Compound, Theory, Remark, Young's modulus [GPa]
amorphous Sn18.7Ge14.7O66.7, ML-r²SCAN+rVV10, a learned potential made the glass, 94
"amorphous cobalt-zirconium-boron (81 at.% Co, 6 at.% Zr and 13 at.% B)", ML-r²SCAN, a learned potential made the glass; the modulus is about 15% above a fully relaxed glass's, 160
amorphous Si29.9B5.3O59N5.8, ML-r²SCAN+rVV10, a learned potential made the glass, 69
amorphous Y85Zn8Zr7 oxide, ML-r²SCAN+rVV10, a learned potential made the glass, 113
amorphous Al16.2Si13.7Zr6.1O64, ML-r²SCAN+rVV10, a learned potential made the glass, 103
amorphous B63Sc22P15 oxide, ML-r²SCAN+rVV10, a learned potential made the glass, 54
amorphous Zn39.2Al8.6O52.2, ML-r²SCAN+rVV10, a learned potential made the glass, 93
amorphous calcium-chromium (82 at.% Ca and 18 at.% Cr), ML-r²SCAN, a learned potential made the glass; the modulus is about 15% above a fully relaxed glass's, 19.3